formula & functional & remark & E$_{form}$ [eV/atom] \\
\hline
amorphous B40N53H7 at 2.644 g/cm³ & ML-r²SCAN+rVV10 & a learned potential made the glass & -0.98 \\
amorphous Ga44In35Zn21 oxide & ML-r²SCAN+rVV10 & a learned potential made the glass & -1.84 \\
a-AlBZnON (38.7 at.% Al, 3.7 at.% B, 3.7 at.% Zn, 26.9 at.% O and 26.9 at.% N) & ML-r²SCAN+rVV10 & a learned potential made the glass & -2.10 \\
a-HfSiYON (31.4 at.% Hf, 5 at.% Si, 2.3 at.% Y, 30.6 at.% O and 30.6 at.% N) & ML-r²SCAN+rVV10 & a learned potential made the glass & -2.61 \\
amorphous hafnium titanium zirconium aluminum oxide (Ti/(Hf+Ti+Zr+Al) = 0.31, Zr/(Hf+Ti+Zr+Al) = 0.13, Al/(Hf+Ti+Zr+Al) = 0.11) & ML-r²SCAN+rVV10 & a learned potential made the glass & -3.54 \\
amorphous indium zinc aluminum oxide (Zn/(In+Zn+Al) = 0.28, Al/(In+Zn+Al) = 0.09) & ML-r²SCAN+rVV10 & a learned potential made the glass & -1.85 \\
a-Fe-B-C (31 at.% B and 9 at.% C, balance Fe) & ML-r²SCAN & a learned potential made the glass & 0.08 \\
a-(In$_{0.97}$Ga$_{0.03}$)$_{2}$O$_{3}$ & ML-r²SCAN+rVV10 & a learned potential made the glass & -1.78 \\